Surrogate-model predictions

estimated HSE06 predicts that the 1NN complex of a single Fe interstitial with the Cu_Hf substitutional defect in monoclinic HfO2 [P21/c] has an equilibrium binding energy at the host's own trapped hole's level of 0.83 eV.